Rough figures, taken from calculations and perturbed at random

Calculations on the K(i)–Ge(Si) complex in α-quartz O2Si (P3_221, #154) with approximate hybrid DFT (HSE06) yield an Eb (p-type limit, EF = Ev, positive = bound) of 0.03 eV.

Calculations on Be on Ga's site next to Zn on Ga's site in β-Ga2O3 (C2/m) with approximate hybrid DFT (HSE06) yield an Eb (Be(Ga)⁻ + Zn(Ga)⁻ ⇌ (Be(Ga)-Zn(Ga))²⁻, positive = bound) of -0.58 eV.

Calculations on B migration by the interstitial mechanism in TiO2 (P42/mnm) (rutile, charge +3) with approximate hybrid DFT (HSE06) yield a barrier to migration in the [0 0 1] direction of 0.77 eV.

With approximate hybrid DFT (HSE06), we obtain for the Vac(In)–Zn(In) complex in zincblende InP (remark: Zn_In–v_In(0) can rearrange into a lower defect; the host may rearrange around Zn_In–v_In(0); Zn_In–v_In can rearrange into a lower defect; v_In(0) can rearrange into a lower defect; the host may rearrange around v_In(0); v_In can rearrange into a lower defect) an Eb (Zn(In)⁻ + Vac(In)⁰ + h⁺ ⇌ (Zn(In)-Vac(In))⁰, positive = bound) of 2.31 eV.

Calculations on the Vac(O)–Y(Hf) complex in ferroelectric orthorhombic HfO2 with approximate hybrid DFT (HSE06) yield an ε(−/3−) − Ev of 5.8 eV.

Calculations on the H(i)–Al(Si) complex in 3C-CSi with approximate hybrid DFT (HSE06) (remark: Al_Si(0) may not be converged) yield an Eb (neutral defects, positive = bound) of 3.46 eV.

Calculations on the O(i)–F(O) complex in hexagonal La2O3 with approximate hybrid DFT (HSE06) (remark: the host may rearrange around F_O–O_i(-3)) yield an Eb (F(O)⁻ + O(i)²⁻ ⇌ (F(O)-O(i))³⁻, positive = bound) of 0.98 eV.

With approximate hybrid DFT (HSE06), we obtain for the F(i)–Be(Ga) complex in wurtzite GaN (remark: Be_Ga–F_i can rearrange into a lower defect; F_i can rearrange into a lower defect) an Eb (neutral defects, positive = bound) of 1.96 eV.

With approximate hybrid DFT (HSE06), we obtain for the Si(Al)–Ga(Al) complex in sapphire (Al2O3) (remark: some electrons of Ga_Al–Si_Al(-3) may be the host's own; some electrons of Ga_Al(-2) may be the host's own) an Eb (Ga(Al)²⁻ + Si(Al)⁻ ⇌ (Ga(Al)-Si(Al))³⁻, positive = bound) of 0.66 eV.

With approximate hybrid DFT (HSE06), we obtain for Mg on Zn's site next to N on O's site in InGaZnO4 (P2/m) (an ordered alloy) (remark: Mg_Zn–N_O(+5) has rearranged away from the named sites; Mg_Zn–N_O(+5) may not be converged; N_O(+5) may not be converged) an Eb (Mg(Zn)⁰ + N(O)⁵⁺ ⇌ (Mg(Zn)-N(O))⁵⁺, positive = bound) of -0.53 eV.

Calculations on the Mg(Zr)–La(Zr) complex in monoclinic O2Zr (P2_1/c, #14) with approximate hybrid DFT (HSE06) (remark: the host may rearrange around La_Zr–Mg_Zr(0)) yield an Eb (neutral defects, positive = bound) of 0.97 eV.

With approximate hybrid DFT (HSE06), we obtain for the Sc(Hf)–La(Zr) complex in HfO4Zr (Pc, #7) (ordered arrangement of the alloy atoms) an Eb (EF = Ev + Eg/2, positive = bound) of 0.33 eV.